Predictions of a model fitted to DFT for materials that may not exist (not simulated directly)

NH4HBaO2 [Pc]; ML-r2SCAN+rVV10 shifted to the HSE06 gap; estimated excess of the optical onset over the energy gap: 0.275 eV
Cs$_2$GeNiO$_4$ [Pca2$_1$, no. 29]; ML-r2SCAN+U shifted to the HSE06 gap; estimated excess of the optical onset over the energy gap: 0.046 eV
BiYSe3 [P21/m]; ML-r2SCAN shifted to the HSE06 gap + SOC; estimated excess of the optical onset over the energy gap: 0.196 eV
Ba$_2$BrN [P2/m, no. 10]; ML-r2SCAN+rVV10 shifted to the HSE06 gap; estimated excess of the optical onset over the energy gap: 0.389 eV
InLiMgP$_2$ [C2/m, no. 12]; ML-r2SCAN+rVV10 shifted to the HSE06 gap; estimated excess of the optical onset over the energy gap: 0.137 eV
In$_3$O$_5$Tl [C2/m, no. 12]; ML-r2SCAN shifted to the HSE06 gap; estimated excess of the optical onset over the energy gap: 0.250 eV
Au$_2$CuF$_8$ [C2/m, no. 12]; ML-r2SCAN+rVV10 shifted to the HSE06 gap; estimated excess of the optical onset over the energy gap: 0.161 eV
CsKNpS$_3$ [C2/c, no. 15]; ML-r2SCAN+rVV10 shifted to the HSE06 gap; estimated excess of the optical onset over the energy gap: 0.118 eV